Machine-learning estimates, not calculations

When the Zr interstitial [+4] in SiO2 [P3221] (α-quartz) is calculated with ML-r2SCAN, the activation energy for migration is 1.1 eV.
When O_int^+2 in SiC [P63mc] (4H) is calculated with ML-predicted r2SCAN, the migration barrier is 2.94 eV.
We ran surrogate r2SCAN on interstitially diffusing Al in the -1 charge state in monoclinic ZrO2 and found that its long-range migration barrier is 2.2 eV.
We ran ML-predicted r2SCAN on diffusing Br interstitials in charge state 0 in diamond and found that its activation energy for migration is 3.3 eV.
We ran ML-predicted r2SCAN on mobile interstitial Ca in charge state +2 in ZrSiO4 [I41/amd] (zircon-type) and found that its long-range migration barrier is 0.28 eV.
When the Cu_Zn–V_Zn complex carrying total charge -3 in ZnTe (zinc-blende) is calculated with ML-predicted HSE06, the diffusion barrier is 1.22 eV.
When mobile interstitial I carrying total charge -1 in silicon is calculated with ML-estimated r2SCAN, the migration energy is 1.3 eV.
When interstitially diffusing Mo [+3] in InP (zinc-blende) is calculated with estimated HSE06, the migration barrier is 1.83 eV.